Approximate values from a learned model for real and hypothetical materials (not calculations):

NiSbTi (#216) / ML-DFT-r2SCAN / speed of sound (transverse waves): 2.9 km/s